Estimates, from a fitted model

ML-estimated atomic volume [Å³]:
C6H2ONI2Cl3 is 18.46
Ga2Ge2O7 is 11.80
Na2.03Sr0.97CdSb2 is 29.1
BH4O4F2 [P2_1/c] is 9.40
calcium pyrosulfate is 15.41
SrMn2H2N2 is 12.21
SrK4Te3O12 is 15.33
SrLa2OF2 is 20.3
SrBiAsCl10 [Pnma] is 28.7
Ge0.2Si1.8N2O is 11.98
RhPrGe is 20.5
Rb2NbF7 is 17.26
CuCaSF is 15.49
CdLi2As4O12 is 12.29
SrGe2N2 is 16.28
ZrNa2N4O12 is 12.75